# Predictions of a model fitted to DFT

ML-r²SCAN+rVV10 with HSE06 band edges gives monolayer PtS2 on NiAl(110) (remark: this method failed a lab check) a Schottky barrier height for electrons of 1.2 eV.

ML-r²SCAN+rVV10 predicts that C18H7F5 (C2/c) has an effective mass of holes of 5 m₀.

ML-r²SCAN+rVV10 with HSE06 band edges gives W(110) on Li3PO4(010) (lithiophosphate structure) a Schottky barrier height for electrons of 3.8 eV.

ML-HSE06 + SOC predicts that an AlPSb (Sb content 93.75%)/CdSTe (Te content 37.5%) heterostructure on a (001) GaSb substrate (remark: this method failed a lab check) has a conduction band lineup (second layer measured from the first layer) of -1.0 eV.

ML-r²SCAN, from the Fermi surface predicts that ScNi6Ge6 (C2) has a mean plasma energy ħω_p of 2.9 eV.

ML-r²SCAN+rVV10 gives the interface between CoAl (110) and B-terminated NbB2 (0001) (remark: this method failed a lab check) a work of separation (WoS) of 4.0 J/m^2.

ML-r²SCAN gives AlHfRh6 (P4/mmm, No. 123) a modulus of rigidity of 107 GPa.

ML-r²SCAN+rVV10 predicts that YIn2S3Cl2O12F (C2/c) has a heat of formation of -1.9 eV/atom.